crystal & space group & case & method & remark & result \\
\hline
amorphous 70TiO$_{2}$–30ZrO$_{2}$ (mol%) & - & - & ML-r2SCAN+rVV10 & a learned potential made the glass & density 4.45 g/cm³ \\
CdS0.9375Te0.0625/Al0.5Ga0.5As0.25Sb0.75 on InP(001) & - & - & ML-HSE06+SOC & this method failed a lab check & electron barrier from the first layer into the second 1.04 eV \\
orthorhombic yttrium gallium telluride (Y$_{7}$Ga$_{2}$Te$_{2}$) & #44 & (010) facet & an ML model of the study of adsorption in HSE06 (starting from r2SCAN's structures) & - & adsorption energy of Cl by HSE06 -3.31 eV \\
tetragonal barium palladium aluminum germanide (BaPd$_{2}$AlGe) & #129 & - & ML-r2SCAN meta-GGA & - & plasma frequency 4.35 eV \\